crystal  functional  remark  zero-frequency dielectric constant
amorphous Si₀.₅₂Al₀.₃₆La₀.₁₂O₁.₇₆  ML-DFT (r2SCAN)  a learned potential made the glass  7.34
amorphous hafnium aluminum oxynitride (Al/(Hf+Al) = 0.11, N/(N+O) = 0.18)  ML-DFT (r2SCAN)  a learned potential made the glass  20.3
amorphous Si₀.₆₂La₀.₃₁B₀.₀₇O₁.₈₁  ML-DFT (r2SCAN)  a learned potential made the glass  9.5
amorphous Ti48Ga45La7 oxide  ML-DFT (r2SCAN)  a learned potential made the glass  19.4